Neural-network predictions for materials that may not exist (not first-principles results):

| compound | space group | system | method | remark | result |
|---|---|---|---|---|---|
| CsS2Sc | C2/c, no. 15 | S on the Cs site, in the growth that favours it most | ML-r2SCAN with HSE06 band edges | further charges may be stable | defect formation energy ΔHD,q (q = -1, EF = EV) 3.0 eV |
| Cl6Cs2GaY | P2_1/c, no. 14 | - | ML-r2SCAN with spin–orbit coupling | - | conduction-band spin-splitting constant α 0.000 eV Å |
| As6CrO24Ta3 | P-1, no. 2 | - | ML-r2SCAN+U and HSE06 | - | refractive index anisotropy (Δn) 0.04 |
| CLa4Si2 | P-6m2, no. 187 | - | ML-r2SCAN meta-GGA | - | S-wave velocity VS 2.3 km s⁻¹ |